Surrogate-model predictions

Crystal; Space group; Case; Theory; Result
c-In2O3; -; oxygen interstitial beside sodium in place of one indium atom; ML-estimated HSE06; energy released by the reaction Na_In(0) + O_i(+2) → Na_In–O_i(+2) 1.9 eV
wurtzite GaN; -; Hf_Ga substitutional defect in the first coordination shell of an extra Be atom between lattice sites; ML-predicted HSE06; reaction energy gain for Hf_Ga(+1) + Be_i(+2) → Hf_Ga–Be_i(+3) -0.89 eV
wurtzite AlN; P63mc; first-neighbour pair formed by a vacancy left by a missing N atom and Li at an interstitial site; ML-HSE06; binding energy (positive if they attract) (v_N(0) + Li_i(+1) → v_N–Li_i(+1)) 0.89 eV
beta-Ga2O3; -; Hf on Ga's site next to interstitial C; ML-predicted HSE06; binding energy (positive if they attract) (Hf_Ga(+1) + C_i(+2) → Hf_Ga–C_i(+3)) -0.86 eV
InGaZnO4; P2/m; Nb_Zn substitution next to silicon substituting for indium, an ordered alloy; ML-HSE06; complex binding energy with E_F at mid-gap -0.44 eV
ferroelectric orthorhombic HfO2; -; first-neighbour pair formed by Be at an interstitial site and one Re atom in place of a host Hf atom; estimated HSE06; Fermi-level-dependent binding energy at mid-gap -0.03 eV
silicon; -; Si interstitial beside Ag on the Si site; estimated HSE06; binding energy for E_F pinned at the valence band's top 2.28 eV
fluorite CeO2; -; Nb_Ce-V_Ce complex; surrogate HSE06; fixed-charge binding energy for Nb_Ce(+1) + v_Ce(+1) → Nb_Ce–v_Ce(+2) 0.43 eV